Machine-learning estimates:

ML-r2SCAN+rVV10 run on Si0.62Nb0.31Ba0.07O2.085 glass (remark: a learned potential made the glass) finished: formation energy = -2.96 eV/atom
ML-r2SCAN+rVV10 run on amorphous Ta55Si31Ti14 oxide (remark: a learned potential made the glass) finished: formation energy = -3.04 eV/atom
ML-r2SCAN+rVV10 run on In0.87Pb0.13O1.44 glass (remark: a learned potential made the glass) finished: formation energy = -1.76 eV/atom
ML-r2SCAN+rVV10 run on P0.48Se0.4S0.12 glass (remark: a learned potential made the glass) finished: formation energy = 0.00 eV/atom